Estimates from a network trained on simulations for known or invented materials (not simulated directly):

With ML-hybrid DFT (HSE06), we obtain for Cu4Mn3O8 (I4/mmm) an estimated Eg of 1.14 eV.